Output of a DFT surrogate for real and hypothetical materials.

crystal & functional & free energy of segregation to grain boundaries [eV] \\
\hline
Sr in Cu at 400 K & ML-r²SCAN & -2.00 \\
Ti in Ir at 500 K & ML-r²SCAN & -0.22 \\
Au in Ni at 450 K & ML-r²SCAN & -0.62 \\
Sc-doped Cu at 450 K & ML-r²SCAN & -0.86 \\
Se in Cu at 750 K & ML-r²SCAN & -0.79 \\
Y-doped Pt at 850 K & ML-r²SCAN & -0.67 \\
Zr-doped Ag at 400 K & ML-r²SCAN & -0.19 \\
Hg-doped Cu at 750 K & ML-r²SCAN & -0.52 \\
Ru-doped Mo at 600 K & ML-r²SCAN & -0.95 \\
C-doped Ru at 600 K & ML-r²SCAN & -1.07 \\
Sb-doped Ag at 600 K & ML-r²SCAN & -0.17 \\
La in hcp Co at 850 K & ML-r²SCAN & -1.79 \\
La-doped Ag at 700 K & ML-r²SCAN & -0.91 \\
O-doped Ni at 800 K & ML-r²SCAN & -1.28 \\
B in hcp Co at 650 K & ML-r²SCAN & -1.30 \\
Ti-doped Mo at 900 K & ML-r²SCAN & -0.10 \\
Li in Ru at 550 K & ML-r²SCAN & -0.51 \\
C-doped Pt at 500 K & ML-r²SCAN & -0.37 \\
C-doped Al at 800 K & ML-r²SCAN & -0.45 \\
Li in Ti at 400 K & ML-r²SCAN & -0.16 \\
P-doped Ru at 550 K & ML-r²SCAN & -1.42 \\
Re-doped Mo at 400 K & ML-r²SCAN & -0.37 \\
P-doped Cu at 700 K & ML-r²SCAN & -0.85 \\